ML estimates for materials that may not exist:

| compound | symmetry | functional | remark | result |
|---|---|---|---|---|
| a-Si0.53Ti0.47O2 | - | ML-r²SCAN+rVV10 | a learned potential made the glass | tensile modulus 71 GPa |
| V5CoIn2 | P-4m2 | ML-r²SCAN | - | formation energy 0.04 eV per atom |